Estimated by a model fitted to DFT

crystal, symmetry, case, functional, remark, result
α-Al2O3, R-3c, W at a site normally held by Al directly beside Li at a site normally held by Al, estimated HSE06, shallow levels aren't counted, "-1/-2 level, VBM-referenced 6.15 eV"
w-AlN, -, Ti in place of one Al atom beside a Mo atom occupying an Al site, ML-predicted HSE06, -, neutral-state association energy 0.56 eV
bixbyite In2O3, -, Be_In-V_O complex, estimated HSE06, -, fixed-charge binding energy for Be_In(0) + v_O(+2) → Be_In–v_O(+2) 1.12 eV
zinc-blende AlAs, -, I_As–V_As pair in the -1 charge state, ML-HSE06, -, migration enthalpy 3.1 eV
zinc-blende GaP, F-43m, S on P's site next to a vacancy of Ga, surrogate HSE06, -, neutral binding energy 2.82 eV
zircon-type ZrSiO4, -, Ga on the O site paired with Mg replacing a Si atom, estimated HSE06, -, association energy for Ga_O(-1) + Mg_Si(-2) → Ga_O–Mg_Si(-3) -0.9 eV
rhombohedral LaAlO3, -, one P atom in place of a host Al atom with As substituting for O as its nearest neighbour, ML-estimated HSE06, -, binding energy (Fermi level at the conduction band's bottom) 0.91 eV
SiC, P63mc, "Ru interstitial, q = +1, 4H", surrogate r2SCAN, -, migration barrier 2.31 eV
C-type Sc2O3, -, complex of lithium replacing a scandium atom and zirconium on the scandium site, surrogate HSE06, -, binding energy when E_F lies at the conduction band's bottom -0.18 eV
Cu, Fm-3m, "Cu-site Sr with an adjacent Cu vacancy, fcc", ML-predicted r2SCAN, -, energy barrier for diffusion (excluding formation) 1.28 eV
"SiGe, ordered as zinc blende (the real alloy is random)", -, Br substituting for Si paired with S on the Ge site, surrogate HSE06, -, "complex binding energy, Br_Si(0) + S_Ge(0) → Br_Si–S_Ge(0) 1.91 eV"
hexagonal GaN, -, Fe_Ga-Na_i pair, ML-predicted HSE06, -, binding energy (positive if they attract) (Fe_Ga(0) + Na_i(+1) → Fe_Ga–Na_i(+1)) 0.07 eV
monoclinic HfO2, -, complex of Fe on the Hf site and Nb in place of one Hf atom, ML-predicted HSE06, -, neutral binding energy 2.94 eV
α-quartz SiO2, -, first-neighbour pair formed by substitutional Sc on the Si site and the K interstitial, estimated HSE06, -, complex binding energy with E_F at mid-gap 1.34 eV
BeO, P63mc, "Ti_i in the +2 charge state, wurtzite", ML-r2SCAN, -, rate-limiting migration barrier 1.3 eV
BN, P63/mmc, "Ru(i), q = +2, hexagonal", ML-estimated r2SCAN, -, migration barrier 0.75 eV